Surrogate-model predictions for possibly hypothetical materials (not first-principles results):

With ML-r2SCAN+rVV10 with HSE06 band edges, we obtain for the point defect Mn_Ge in ordered GeTe0.5Se0.5 [Pm] (optimal growth conditions for forming the defect) (remark: further charges may be stable) a defect formation energy at mid-gap of 0.10 eV.